Compound, Space group, Functional, Elastic constant C11 [GPa]
Ti4Sc2Ga5, "P2/m, #10", ML-r2SCAN, 192
Sr4Zn3O10, "I4/mmm, #139", ML-r2SCAN+U, 208
CsCuGa2S4, "I-4, #82", ML-r2SCAN, 76
Ba2Sc3As40Ru4S12, C222, ML-r2SCAN, 92
Rh6Ga5Al, "Immm, #71", ML-r2SCAN, 322
Ti12Zn2P3N16, "Cm, #8", ML-r2SCAN, 408
Rh2SnSb, "Pmmn, #59", ML-r2SCAN, 204
CaYAg2Te4, "P2/m, #10", ML-r2SCAN+rVV10, 71
Y2Fe3Pd15, P4/mmm, ML-r2SCAN, 220
CaInNi2Al4, "Amm2, #38", ML-r2SCAN, 157
Ba2CaMn2Si4O14, "P1, #1", ML-r2SCAN+U, 163
YScNi4Al2, "P-6m2, #187", ML-r2SCAN, 197
NH4V(NH3)O(AsO4), P21, ML-r2SCAN+U+rVV10, 82
MgHf5In6, "C2/m, #12", ML-r2SCAN, 163
La6In2Ga18CoRh4, "R-3m, #166", ML-r2SCAN, 151
Y2HfAgC, P4/mmm, ML-r2SCAN, 200